Rough figures, taken from calculations and perturbed at random

polar orthorhombic HfO2, Sr_Hf-Y_Hf complex by approximate HSE06 → fixed-charge binding energy for Sr_Hf(0) + Y_Hf(-1) → Sr_Hf–Y_Hf(-1) 0.25 eV
monoclinic ZrO2 [P21/c], C in place of one O atom next to Si substituting for Zr by approximate HSE06 → binding energy of the complex formed via C_O(+2) + Si_Zr(0) → C_O–Si_Zr(+2) 2.94 eV
corundum (Al2O3), vacancy on the Al sublattice next to Cl on the O sublattice by approximate HSE06 (remark: Cl_O–v_Al can rearrange into a lower defect; v_Al can rearrange into a lower defect) → binding energy (positive if they attract) (between neutral defects) 9.46 eV